These calculated values have been blurred a little, so none is exact.

Question: For H migration by the interstitial mechanism in InGaZnO4 (P2/m, ordered crystalline, charge +1), what is the upper bound on the 3D migration barrier in approximate r2SCAN meta-GGA? Answer: 1.38 eV.
Within the approximate r2SCAN meta-GGA approximation, the two-dimensional migration barrier ΔE_m in the (2 0 -1) plane (upper limit) for interstitial In diffusion in θ-aluminium oxide (q=+3) (remark: The r2SCAN search in the smaller supercell gave a path whose top lies 0.5 eV above this path's highest saddle in that same cell; In r2SCAN a form with the displaced host atom further from the guest, or the host further rearranged, lies up to 0.5 eV below the lowest compact form; The r2SCAN search in 100 sites also met a path whose top is at only about 0.8 eV) takes the value 1.83 eV.
Method: approximate r2SCAN meta-GGA; property: upper bound on the 3D migration barrier; structure: interstitial Hf diffusion in zircon-type ZrSiO₄ (q=+4); value: about 2.09 eV.
We consider diffusion of Al-site Mg via Al vacancies in corundum aluminium oxide (q=-4) (remark: 1 of the search's elastic bands or relaxations gave no result, which could hide a lower path; The guest and the vacancy have formal charges of one sign, so they may repel, and be kept together only by the definition), for which the approximate r2SCAN meta-GGA upper bound on the 3D migration barrier is 2.4 eV.
The approximate r2SCAN meta-GGA result for the upper bound on the 3D migration barrier of diffusion of O-site F via O vacancies in wurtzite beryllium monoxide (q=+1) (remark: At the highest saddle the closed shell isn't the lowest electronic state) is about 5.61 eV.
[approximate r2SCAN meta-GGA] The upper bound on the 3D migration barrier for interstitial Ti diffusion in orthorhombic yttrium(III) fluoride (q=+2, unpaired electrons: 2) is about 1.62 eV.
Property: upper bound on the 3D migration barrier; system: diffusion of N-site As via N vacancies in hexagonal boron nitride (q=+1); approximate r2SCAN meta-GGA value: 4.6 eV.
Q: What is the approximate r2SCAN meta-GGA upper bound on the 3D migration barrier for diffusion of Hf-site Sn via Hf vacancies in polar orthorhombic hafnium dioxide (q=-4) (remark: The r2SCAN search in the smaller supercell gave a path whose top lies 0.5 eV above this path's highest saddle in that same cell; The r2SCAN search in 96 sites also met a path whose top is at only about 2.2 eV)? A: about 3.8 eV.
The approximate r2SCAN meta-GGA data give the upper bound on the 3D migration barrier for interstitial Ga diffusion in zircon-type hafnium(IV) silicate (q=+1) as 1.9 eV.
Here the upper bound on the 3D migration barrier for interstitial Al diffusion in orthorhombic yttrium(III) fluoride (q=+1) is given by approximate r2SCAN meta-GGA as 0.93 eV.
Within approximate r2SCAN meta-GGA, the upper bound on the 3D migration barrier for diffusion of O-site F via O vacancies in β-gallia (q=+1) comes to 3.82 eV.
Approximate r2SCAN meta-GGA puts the upper bound on the 3D migration barrier for interstitial In diffusion in rutile germanium oxide (q=+3) (remark: In r2SCAN a form with the displaced host atom further from the guest, or the host further rearranged, lies up to 0.5 eV below the lowest compact form) at about 0.77 eV.
With exchange and correlation described by approximate r2SCAN meta-GGA, the two-dimensional migration barrier ΔE_m in the (0 0 1) plane (upper limit) for interstitial Br diffusion in ordered crystalline indium gallium zinc oxide (q=-1) (remark: r2SCAN's barrier changed by -0.40 eV from the smaller supercell to the larger, so it may not be converged in the cell's size; In r2SCAN another form that isn't compact lies up to 0.2 eV below the one that the barrier counts from) is 1.64 eV.
The upper bound on the 3D migration barrier that approximate r2SCAN meta-GGA assigns to interstitial F diffusion in tetragonal tin(II) oxide (q=-1) is 0.9 eV.
Based on approximate r2SCAN meta-GGA, the upper bound on the 3D migration barrier for interstitial Ca diffusion in polar orthorhombic hafnium dioxide (q=+2) (remark: r2SCAN's barrier changed by +0.47 eV from the smaller supercell to the larger, so it may not be converged in the cell's size) is estimated at 2.1 eV.
Approximate r2SCAN meta-GGA puts the upper bound on the 3D migration barrier for interstitial Cu diffusion in GaN (gallium mononitride) (q=+1) at 0.9 eV.
For a system consisting of interstitial C diffusion in C54 titanium disilicide, the approximate r2SCAN meta-GGA upper bound on the 3D migration barrier is about 0.50 eV.
With exchange and correlation described by approximate r2SCAN meta-GGA, the upper bound on the 3D migration barrier for Mg migration by the interstitial mechanism in Ga2O3 (C2/m, β-phase, charge +2) is about 0.6 eV.
